ML estimates for possibly hypothetical materials:

ML-RPBE run on La6(OH)2As5(0001) [R-3m, rhombohedral] finished: ΔE_C (RPBE) = 4.0 eV